Calculated results with some random noise added

When the nearest-neighbour pair of the Y_Hf substitutional defect and a single Lu atom replacing Hf in monoclinic HfO2 (P21/c) is calculated with approximate HSE06 (remark: the host may rearrange around Lu_Hf–Y_Hf(+2); the host may rearrange around Lu_Hf–Y_Hf(+1)), the transition level for +2/+1 relative to the VBM is 0.62 eV.